Approximate values from a learned model for known or invented materials

HfO7SrTi2 (space group I-4m2)
functional: ML-hybrid DFT (HSE06)
optical permittivity ε_opt: 4.60

potassium dihydrogen phosphate (space group I-4)
functional: ML-hybrid DFT (HSE06)
optical permittivity ε_opt: 2.18